These calculated values have been blurred a little, so none is exact.

Result for Ga substituting for Si on the film side of the interface between Si and amorphous Ti0.50Si0.50 (sample 9, site 5, coordinated by 7 Ti and 1 Si), approximate HSE06 (VASP, unrelaxed) level, electron SBH shift: -0.1 eV.
The value we adopt for the approximate HSE06 E(2-/-) - E_VBM of Sc on Hf's site next to a vacancy of O in HfZrO4 (Pc, an ordered alloy) is 5.54 eV.
Estimated bulk-to-interface segregation energy ΔE_seg (In0.5Ga0.5As bulk reference) for Zn replacing Ga or In at the interface of In0.5Ga0.5As grown on InP(001) (1.43×10¹⁴ atoms/cm²) (approximate HSE06): -0.1 eV.
The approximate r²SCAN value of the bulk-to-interface segregation energy ΔE_seg (In0.5Ga0.5As bulk reference) for Ge replacing Ga or In at the interface of In0.5Ga0.5As grown on InP(001) (0.72×10¹⁴ atoms/cm²) is about 0.05 eV.
What does approximate r²SCAN give for the energy difference ΔE for Si-site substitution in the first Si atomic layer, measured from the main interface site of substitutional Sn on Ge or Si sites at the Ge/Si(111) interface (1.95×10¹⁴ atoms/cm²)? about 0.0 eV.
Within the approximate r²SCAN approximation, the complex binding energy ((F_O–N_O)^••• formed from F_O^• + N_O^••, positive = bound) for nitrogen on the oxygen site complexed with fluorine on the oxygen site (N_O–F_O) in rhombohedral lanthanum aluminum oxide (R-3c, rhombohedral) (remark: the host may rearrange around F_O–N_O(+3); the host may rearrange around N_O(+2)) takes the value -0.48 eV.
The value we adopt for the approximate HSE06 complex binding energy (Fermi energy at the conduction band edge, positive = bound) of rhenium on the molybdenum site complexed with phosphorus on the sulfur site (Re_Mo–P_S) in molybdenite (molybdenum(IV) sulfide) (P6_3/mmc, hexagonal) (remark: the donor level of Re_Mo is probably too deep) is about -0.15 eV.
Method: approximate r²SCAN; property: binding energy between a solute atom and a vacancy (positive if favourable); structure: diffusion of the Cu_Mo-V_Mo complex in molybdenum (Mo); value: 0.15 eV.
Modelling a vacancy on the oxygen sublattice complexed with silver on the zinc site (V_O–Ag_Zn) in zinc(II) oxide (ZnO) with approximate r²SCAN, one finds that the E(-/+) - E_VBM is about 0.8 eV.
Turning to a vacancy on the oxygen sublattice complexed with tantalum on the tin site (V_O–Ta_Sn) in cassiterite (stannic oxide), the approximate r²SCAN metastable E(2+/3+) - E_VBM amounts to 1.26 eV.
The short answer is that the approximate HSE06 complex binding energy (neutral pair from neutral constituents, positive = bound) for carbon on the arsenic site complexed with beryllium on the gallium site (C_As–Be_Ga) in CuAu-I ordered InGaAs2 (ordered mixed crystal) is 0.05 eV.
The band offset shift (Si0.75Ge0.25 − Si) obtained with approximate r²SCAN for O as an interstitial at the interface of Si0.75Ge0.25 on Si(001) (0.84×10¹⁴ per cm²) (remark: the alloy is an ordered stand-in; a nearly equal site gives another shift) is about 0.0 eV.
Within approximate r²SCAN, the average segregation energy per defect for the Ru (21-30) grain boundary (structure 2) with vacancies at both the loose and tight sites comes to about -0.99 eV.
The band offset CBM(second layer) − CBM(first layer) that approximate dielectric-dependent hybrid with spin–orbit coupling assigns to the β-Al1.25In0.25Ga0.5O3/β-(AlxGa1−x)2O3 (x = 0.25) interface on a (010) β-Ga2O3 substrate is about -0.4 eV.
Using approximate r²SCAN, we find that the upper bound to the energy barrier for migration in three dimensions for diffusion of the Pt_Ti-V_Ti complex in hexagonal titanium (Ti) (P6_3/mmc, hexagonal, hcp) is about 0.94 eV.
